Crystal & Functional & Remark & Result \\
\hline
Zn0.875Mg0.125Se0.9375Te0.0625/In0.875Al0.125P on InAs0.125P0.875(001) & ML-HSE06+SOC & this method failed a lab check & CBM of In$_{0.875}$Al$_{0.125}$P relative to Zn$_{0.875}$Mg$_{0.125}$Se$_{0.9375}$Te$_{0.0625}$ -0.16 eV \\
Si$_{1-x}$Ge$_{x}$ (x = 0.28125)–In$_{x}$Ga$_{1-x}$P (x = 0.5625) heterointerface grown on Ge$_{0.9}$Sn$_{0.1}$(001) & ML-HSE06+SOC & this method failed a lab check & CBM of In$_{0.5625}$Ga$_{0.4375}$P relative to Si$_{0.71875}$Ge$_{0.28125}$ 0.57 eV \\
Si$_{0.8125}$Ge$_{0.15625}$Sn$_{0.03125}$–CdSe$_{1-x}$Te$_{x}$ (x = 0.0625) heterointerface grown on Ge(110) & ML-HSE06+SOC & this method failed a lab check & CBM of CdSe$_{0.9375}$Te$_{0.0625}$ relative to Si$_{0.8125}$Ge$_{0.15625}$Sn$_{0.03125}$ -0.28 eV \\
AlSb–In$_{0.25}$Al$_{0.6875}$Ga$_{0.0625}$As$_{0.875}$P$_{0.125}$ heterointerface grown on InAs(001) & ML-HSE06+SOC & this method failed a lab check & CBM of In$_{0.25}$Al$_{0.6875}$Ga$_{0.0625}$As$_{0.875}$P$_{0.125}$ relative to AlSb -0.52 eV \\
In$_{0.375}$Ga$_{0.625}$As$_{0.125}$Sb$_{0.875}$–In$_{x}$Al$_{1-x}$As (x = 0.75) heterointerface grown on In$_{0.8125}$Al$_{0.1875}$P(001) & ML-HSE06+SOC & this method failed a lab check & CBM of In$_{0.75}$Al$_{0.25}$As relative to In$_{0.375}$Ga$_{0.625}$As$_{0.125}$Sb$_{0.875}$ -0.37 eV \\
Al$_{0.75}$Ga$_{0.25}$As$_{0.875}$P$_{0.125}$–GaAs$_{1-x}$P$_{x}$ (x = 0.3125) heterointerface grown on GaAs(001) & ML-HSE06+SOC & this method failed a lab check & CBM of GaAs$_{0.6875}$P$_{0.3125}$ relative to Al$_{0.75}$Ga$_{0.25}$As$_{0.875}$P$_{0.125}$ 0.00 eV \\
Hg$_{x}$Mg$_{1-x}$Se (x = 0.375)–In$_{x}$Ga$_{1-x}$As (x = 0.625) heterointerface grown on AlAs(001) & ML-HSE06+SOC & this method failed a lab check & CBM of In$_{0.625}$Ga$_{0.375}$As relative to Hg$_{0.375}$Mg$_{0.625}$Se -0.07 eV \\
GaAs$_{1-x}$P$_{x}$ (x = 0.0625)–Si$_{0.6875}$Ge$_{0.28125}$Sn$_{0.03125}$ heterointerface grown on GaAs(001) & ML-HSE06+SOC & this method failed a lab check & CBM of Si$_{0.6875}$Ge$_{0.28125}$Sn$_{0.03125}$ relative to GaAs$_{0.9375}$P$_{0.0625}$ -0.37 eV \\
In$_{x}$Ga$_{1-x}$Sb (x = 0.375)–GaSb heterointerface grown on InAs(001) & ML-HSE06+SOC & this method failed a lab check & CBM of GaSb relative to In$_{0.375}$Ga$_{0.625}$Sb 0.14 eV \\
In$_{x}$Al$_{1-x}$N (x = 0.0625)–Al$_{x}$Ga$_{1-x}$N (x = 0.5625) heterointerface grown on GaN(0001) & ML-HSE06+SOC & this method failed a lab check & CBM of Al$_{0.5625}$Ga$_{0.4375}$N relative to In$_{0.0625}$Al$_{0.9375}$N -0.32 eV \\
In0.375Ga0.625As0.3125Sb0.6875/Si0.15625Ge0.84375 on GaAs(001) & ML-HSE06+SOC & this method failed a lab check & CBM of Si$_{0.15625}$Ge$_{0.84375}$ relative to In$_{0.375}$Ga$_{0.625}$As$_{0.3125}$Sb$_{0.6875}$ 0.12 eV \\
AlP/AlP0.625Sb0.375 on GaAs(001) & ML-HSE06+SOC & this method failed a lab check & CBM of AlP$_{0.625}$Sb$_{0.375}$ relative to AlP 0.33 eV \\
In$_{0.625}$Ga$_{0.375}$As$_{0.875}$P$_{0.125}$–In$_{x}$Al$_{1-x}$P (x = 0.125) heterointerface grown on GaAs(001) & ML-HSE06+SOC & this method failed a lab check & CBM of In$_{0.125}$Al$_{0.875}$P relative to In$_{0.625}$Ga$_{0.375}$As$_{0.875}$P$_{0.125}$ 0.25 eV \\
In$_{x}$Ga$_{1-x}$As (x = 0.6875)–Al$_{0.5625}$Ga$_{0.4375}$As$_{0.75}$P$_{0.25}$ heterointerface grown on InAs(001) & ML-HSE06+SOC & this method failed a lab check & CBM of Al$_{0.5625}$Ga$_{0.4375}$As$_{0.75}$P$_{0.25}$ relative to In$_{0.6875}$Ga$_{0.3125}$As 0.68 eV \\
Al$_{x}$Ga$_{1-x}$As (x = 0.5)–GaAs$_{1-x}$P$_{x}$ (x = 0.1875) heterointerface grown on GaAs(110) & ML-HSE06+SOC & this method failed a lab check & CBM of GaAs$_{0.8125}$P$_{0.1875}$ relative to Al$_{0.5}$Ga$_{0.5}$As -0.30 eV \\
ZnO–In$_{x}$Ga$_{1-x}$N (x = 0.1875) heterointerface grown on Al$_{0.1875}$Ga$_{0.8125}$N(0001) & ML-HSE06+SOC & this method failed a lab check & CBM of In$_{0.1875}$Ga$_{0.8125}$N relative to ZnO -0.18 eV \\
GaSb/In0.625Ga0.375As on InAs(001) & ML-HSE06+SOC & this method failed a lab check & CBM of In$_{0.625}$Ga$_{0.375}$As relative to GaSb -0.88 eV \\
In$_{0.1875}$Al$_{0.75}$Ga$_{0.0625}$N–Al$_{x}$Ga$_{1-x}$N (x = 0.625) heterointerface grown on AlN(10$\bar{1}$0) & ML-HSE06+SOC & this method failed a lab check & CBM of Al$_{0.625}$Ga$_{0.375}$N relative to In$_{0.1875}$Al$_{0.75}$Ga$_{0.0625}$N 0.56 eV \\
Cd$_{x}$Mg$_{1-x}$S (x = 0.3125)–In$_{x}$Al$_{1-x}$P (x = 0.25) heterointerface grown on GaAs(110) & ML-HSE06+SOC & this method failed a lab check & CBM of In$_{0.25}$Al$_{0.75}$P relative to Cd$_{0.3125}$Mg$_{0.6875}$S 0.06 eV \\
AlAs$_{1-x}$Sb$_{x}$ (x = 0.4375)–GaP$_{1-x}$Sb$_{x}$ (x = 0.5625) heterointerface grown on InP(001) & ML-HSE06+SOC & this method failed a lab check & CBM of GaP$_{0.4375}$Sb$_{0.5625}$ relative to AlAs$_{0.5625}$Sb$_{0.4375}$ -0.08 eV \\
MgS$_{1-x}$Te$_{x}$ (x = 0.0625)–Hg$_{0.1875}$Zn$_{0.8125}$S$_{0.6875}$Se$_{0.125}$Te$_{0.1875}$ heterointerface grown on Ge(001) & ML-HSE06+SOC & this method failed a lab check & CBM of Hg$_{0.1875}$Zn$_{0.8125}$S$_{0.6875}$Se$_{0.125}$Te$_{0.1875}$ relative to MgS$_{0.9375}$Te$_{0.0625}$ -0.94 eV \\
In0.5625Ga0.4375P/Zn0.9375Cd0.0625S0.3125Te0.6875 on GaP0.875Sb0.125(110) & ML-HSE06+SOC & this method failed a lab check & CBM of Zn$_{0.9375}$Cd$_{0.0625}$S$_{0.3125}$Te$_{0.6875}$ relative to In$_{0.5625}$Ga$_{0.4375}$P 0.11 eV \\
GaAs0.6875Sb0.3125/GaP on GaAs(001) & ML-HSE06+SOC & this method failed a lab check & CBM of GaP relative to GaAs$_{0.6875}$Sb$_{0.3125}$ -0.05 eV \\
In$_{0.375}$Ga$_{0.625}$As$_{0.9375}$Sb$_{0.0625}$–In$_{0.3125}$Al$_{0.1875}$Ga$_{0.5}$As heterointerface grown on InP(110) & ML-HSE06+SOC & this method failed a lab check & CBM of In$_{0.3125}$Al$_{0.1875}$Ga$_{0.5}$As relative to In$_{0.375}$Ga$_{0.625}$As$_{0.9375}$Sb$_{0.0625}$ 0.20 eV \\
In$_{x}$Ga$_{1-x}$As (x = 0.375)–AlAs heterointerface grown on GaAs(001) & ML-HSE06+SOC & this method failed a lab check & CBM of AlAs relative to In$_{0.375}$Ga$_{0.625}$As 0.44 eV \\
In$_{x}$Al$_{1-x}$As (x = 0.4375)–In$_{x}$Ga$_{1-x}$As (x = 0.875) heterointerface grown on GaSb(110) & ML-HSE06+SOC & this method failed a lab check & CBM of In$_{0.875}$Ga$_{0.125}$As relative to In$_{0.4375}$Al$_{0.5625}$As -0.52 eV \\
In$_{0.1875}$Al$_{0.3125}$Ga$_{0.5}$Sb–In$_{x}$Ga$_{1-x}$Sb (x = 0.875) heterointerface grown on In$_{0.0625}$Ga$_{0.9375}$Sb(001) & ML-HSE06+SOC & this method failed a lab check & CBM of In$_{0.875}$Ga$_{0.125}$Sb relative to In$_{0.1875}$Al$_{0.3125}$Ga$_{0.5}$Sb -0.42 eV \\
In$_{0.875}$Al$_{0.125}$As$_{0.6875}$P$_{0.3125}$–In$_{x}$Al$_{1-x}$As (x = 0.375) heterointerface grown on InP(001) & ML-HSE06+SOC & this method failed a lab check & CBM of In$_{0.375}$Al$_{0.625}$As relative to In$_{0.875}$Al$_{0.125}$As$_{0.6875}$P$_{0.3125}$ 0.56 eV \\
Al$_{0.875}$Ga$_{0.125}$As$_{0.6875}$P$_{0.3125}$–Al$_{x}$Ga$_{1-x}$As (x = 0.0625) heterointerface grown on AlAs(001) & ML-HSE06+SOC & this method failed a lab check & CBM of Al$_{0.0625}$Ga$_{0.9375}$As relative to Al$_{0.875}$Ga$_{0.125}$As$_{0.6875}$P$_{0.3125}$ 0.00 eV \\
Ge–Al$_{0.125}$Ga$_{0.875}$As$_{0.9375}$P$_{0.0625}$ heterointerface grown on GaAs(001) & ML-HSE06+SOC & this method failed a lab check & CBM of Al$_{0.125}$Ga$_{0.875}$As$_{0.9375}$P$_{0.0625}$ relative to Ge 0.09 eV \\
In$_{0.625}$Al$_{0.25}$Ga$_{0.125}$As–InP$_{1-x}$Sb$_{x}$ (x = 0.375) heterointerface grown on InP(001) & ML-HSE06+SOC & this method failed a lab check & CBM of InP$_{0.625}$Sb$_{0.375}$ relative to In$_{0.625}$Al$_{0.25}$Ga$_{0.125}$As 0.08 eV \\
AlAs$_{1-x}$P$_{x}$ (x = 0.9375)–In$_{x}$Ga$_{1-x}$As (x = 0.0625) heterointerface grown on Al$_{0.125}$Ga$_{0.875}$P(110) & ML-HSE06+SOC & this method failed a lab check & CBM of In$_{0.0625}$Ga$_{0.9375}$As relative to AlAs$_{0.0625}$P$_{0.9375}$ 0.29 eV \\